Machine-learning estimates, not calculations

When LiTa₃O₈(110) grown on MgWO₄(110) is calculated with surrogate r²SCAN+rVV10, the work of separation per unit area is 1.3 J m⁻².
When ThRh₃(111) grown on Zr(101̄1) is calculated with surrogate r²SCAN+rVV10, the work of separation per unit area is 4.2 J m⁻².
We ran surrogate r²SCAN+rVV10 on Ti₂AlC(0001) grown on Ag₂F(011̄1) and found that its work of separation per unit area is 4.1 J m⁻².
We ran surrogate r²SCAN+rVV10 on Mg(0001)/LiCl(001) (remark: this method failed a lab check: a work of adhesion's change between two substrates) and found that its interface separation energy is 0.2 J m⁻².
When Pm-3n W(110) on Pm-3m Sr3BiN(110) is calculated with surrogate r²SCAN+rVV10 (remark: this method failed a lab check: work of separation), the work of separation per unit area is 2.5 J m⁻².
When SrSi₆N₈(100) grown on Ba₃In₂O₆(001) is calculated with surrogate r²SCAN+rVV10, the work of separation per unit area is 1.4 J m⁻².
We ran surrogate r²SCAN+rVV10 on LiPd(0001) grown on AgInSe₂(110) (remark: this method failed a lab check: work of separation) and found that its work of separation per unit area is 1.6 J m⁻².
We ran surrogate r²SCAN+rVV10 on ThRh₃(100) grown on Mg(101̄1) and found that its work of separation per unit area is 3.7 J m⁻².